{"formula": "Rb₃EuP₂O₈", "sg": "P1", "xc": "ML-r2SCAN", "remark": "without LO-TO splitting", "ω_max(Γ) [cm⁻¹]": 1083}
{"formula": "Re(0001) on PdSi(111) (MnP structure)", "xc": "ML-r2SCAN+rVV10", "remark": "this method failed a lab check", "ideal work of separation [J m⁻²]": 3.83}
{"formula": "MgIn2TeSe3", "sg": "P1", "case": "Rh on Mg's site", "xc": "ML-r2SCAN+rVV10 with HSE06 band edges", "remark": "further charges may be stable", "charge-state transition level (1+/0) referenced to the VBM [eV]": 0.62}
{"formula": "Hg₂Zn₁₂Sc₉Na₃O₂₉", "sg": "C2/m", "case": "neutral oxygen vacancy, under oxygen-rich conditions", "xc": "ML-r2SCAN", "energy of formation [eV]": 2.56}
{"formula": "Zn3Ga2O6", "sg": "I4/mmm", "case": "O migration by the vacancy mechanism, charge: -2, path: the easiest", "xc": "ML-HSE06 on a learned potential's paths", "migration barrier [eV]": 0.74}
{"formula": "Ir₂P", "sg": "F-43m", "xc": "ML-r2SCAN", "mean linear CTE at room temperature [ppm/°C]": 6.1}
{"formula": "AuNiTi₂", "sg": "P4/mmm", "xc": "ML-r2SCAN", "incompressibility [GPa]": 159}
{"formula": "Ag (111) on LiYF₄ (101)", "xc": "ML-r2SCAN+rVV10 with HSE06 band edges", "Φ_Bn [eV]": 4.19}
{"formula": "ZnS (110)–Y₃Au₂ interface", "xc": "ML-r2SCAN with HSE06 band edges", "remark": "this method failed a lab check", "Φ_Bn [eV]": 0.87}
{"formula": "MgGe₃S₄", "sg": "I4/mmm", "xc": "ML-r2SCAN+rVV10", "plasma energy [eV]": 1.40}
{"formula": "VSr₂O₅", "sg": "C2", "xc": "ML-r2SCAN", "incompressibility [GPa]": 64}
{"formula": "Si (111)–Ta₅B₆ interface", "xc": "ML-r2SCAN", "energy per unit interface area [J m⁻²]": 1.64}